At the ML-r2SCAN level, KCa2Ni3Sn9 [P3m1] shows a plasma frequency ωp of 3.15 eV.

According to ML-r2SCAN, BaCa5Zn6 [Cmmm] has a plasma frequency ωp of 4.53 eV.